Machine-learning estimates, not calculations

HfO2, Pd interstitial with charge +2, polar orthorhombic by ML-HSE06 => migration energy 2.34 eV